# Predictions of a model fitted to DFT for real and hypothetical materials

MgRh2In5 [Immm] by ML-r2SCAN -> ħω_p (intraband, unscreened) 4.39 eV